Machine-learning estimates for known or invented materials (not first-principles results):

[ML-r2SCAN+rVV10] a-Zr₂₆.₃Ge₇O₆₆.₇ (remark: a learned potential made the glass): tensile modulus = 125 GPa
[ML-r2SCAN+rVV10] amorphous Si55Sb45 oxide (remark: a learned potential made the glass): tensile modulus = 61 GPa
[ML-r2SCAN+rVV10] a-In₃₁.₃Ga₆.₁Mg₃.₃O₅₉.₃ (remark: a learned potential made the glass): tensile modulus = 111 GPa
[ML-r2SCAN+rVV10] a-GeSbSe (atomic ratio Ge:Sb:Se = 29:28:43) (remark: a learned potential made the glass): tensile modulus = 28 GPa
[ML-r2SCAN+rVV10] a-GeTeSe (atomic ratio Ge:Te:Se = 25:10:65) (remark: a learned potential made the glass): tensile modulus = 14 GPa
[ML-r2SCAN+rVV10] a-La₁₈.₆Si₁₄.₂Hf₃.₆O₆₃.₆ (remark: a learned potential made the glass): tensile modulus = 82 GPa
[ML-r2SCAN+rVV10] a-SiCN:H (51 at.% Si, 12 at.% C, 25 at.% N and 12 at.% H, density 2.152 g/cm³) (remark: a learned potential made the glass): tensile modulus = 116 GPa
[ML-r2SCAN+rVV10] a-BiSeS (atomic ratio Bi:Se:S = 14:8:78) (remark: a learned potential made the glass): tensile modulus = 13 GPa
[ML-r2SCAN+rVV10] a-In₂₂.₆Si₉.₆Sn₄.₈O₆₂.₉ (remark: a learned potential made the glass): tensile modulus = 98 GPa
[ML-r2SCAN+rVV10] a-Hf₁₅.₈Al₁₀.₂Si₉.₁O₆₅ (remark: a learned potential made the glass): tensile modulus = 122 GPa
[ML-r2SCAN+rVV10] amorphous Ir62Na38 oxide (remark: a learned potential made the glass): tensile modulus = 62 GPa
[ML-r2SCAN+rVV10] a-SiB₁.₂₂₆C (density 2.112 g/cm³) (remark: a learned potential made the glass): tensile modulus = 159 GPa